These calculated values have been blurred a little, so none is exact

monoclinic HfO2, C_O-F_O complex by approximate HSE06 -> thermodynamic +2/-1 level above the valence band 3.1 eV
wurtzite GaN in P63mc, 1NN complex of one H atom in an interstitial position with substitutional P on the N site by approximate HSE06 -> binding energy (positive if they attract) (P_N(0) + H_i(+1) → P_N–H_i(+1)) -0.16 eV